Task: estimate the ML-r2SCAN result for orthorhombic La₆Ta₃Nb₆Ge₁₂Ir₂Pd (space group Pbcm, #57).
Answer: elastic constant (C13) 79 GPa

Task: estimate the ML-r2SCAN result for hexagonal Ce₃CuSiTe₇ (space group P6₃mc, #186).
Answer: elastic constant (C13) 27 GPa

Q: What does ML-r2SCAN give for hexagonal Hf₁₀InGa (space group P6̄, #174)?
A: The elastic constant (C13) is 78 GPa.

Task: estimate the ML-r2SCAN result for orthorhombic Ni₃Sn₈Mo₂Os₃ (space group Pmn2₁, #31).
Answer: elastic constant (C13) 97 GPa

Task: estimate the ML-r2SCAN+rVV10 result for tetragonal SrRhZn (space group P4/nmm, #129).
Answer: elastic constant (C13) 21 GPa

Q: What does ML-r2SCAN+U give for trigonal Mg₂NiF₆ (space group P3̄1m, #162)?
A: The elastic constant (C13) is 76 GPa.

Task: estimate the ML-r2SCAN result for orthorhombic GdTaTiAlW₂C₄ (space group Cmm2, #35).
Answer: elastic constant (C13) 135 GPa

Task: estimate the ML-r2SCAN result for La2MgCuIn4 (space group Amm2).
Answer: elastic constant (C13) 37 GPa

Q: What does ML-r2SCAN give for tetragonal Ca₃Cu₃Sc₄O₁₂ (space group I4/mcm, #140)?
A: The elastic constant (C13) is 89 GPa.

Task: estimate the ML-r2SCAN result for orthorhombic Yb₂Si₃BiSb₂ (space group Pnma, #62).
Answer: elastic constant (C13) 29 GPa

Task: estimate the ML-r2SCAN result for monoclinic Ca₅Pt₂ (space group C2/c, #15).
Answer: elastic constant (C13) 28 GPa

Q: What does ML-r2SCAN+U and HSE06 give for tetragonal Ba₃Sr₂Ca₅Fe₅F₃₅ (space group P4mm, #99)?
A: The elastic constant (C13) is 41 GPa.

Q: What does ML-r2SCAN+U give for trigonal CoPdWO₆ (space group P3̄1c, #163)?
A: The elastic constant (C13) is 96 GPa.

Q: What does ML-r2SCAN give for monoclinic CoTi₄O₈ (space group C2/m, #12)?
A: The elastic constant (C13) is 93 GPa.

Task: estimate the ML-r2SCAN result for monoclinic LiBeB (space group P2₁/m, #11).
Answer: elastic constant (C13) 5 GPa

Q: What does ML-r2SCAN+rVV10 give for monoclinic C₁₀H₈CdN₆Te₂ (space group P2₁/c, #14)?
A: The elastic constant (C13) is 8 GPa.

Task: estimate the ML-r2SCAN result for tetragonal La₄Co₂Ni (space group I4̄2d, #122).
Answer: elastic constant (C13) 35 GPa

Q: What does ML-r2SCAN give for Cs20Ru8O39 (space group C2)?
A: The elastic constant (C13) is 17 GPa.

Q: What does ML-r2SCAN give for hexagonal TmScIn (space group P6̄2m, #189)?
A: The elastic constant (C13) is 48 GPa.

Task: estimate the ML-r2SCAN result for NaInO2 (space group I41/amd).
Answer: elastic constant (C13) 66 GPa

Q: What does ML-r2SCAN give for trigonal Ho₂CuAl₈ (space group P3̄1m, #162)?
A: The elastic constant (C13) is 50 GPa.

Q: What does ML-r2SCAN give for tetragonal La₂MgNi₄Ge₃ (space group P4̄m2, #115)?
A: The elastic constant (C13) is 92 GPa.

Task: estimate the ML-r2SCAN result for TaCu (space group P4/nmm).
Answer: elastic constant (C13) 162 GPa

Task: estimate the ML-r2SCAN result for tetragonal SrY₄Pt₅ (space group P4/mmm, #123).
Answer: elastic constant (C13) 70 GPa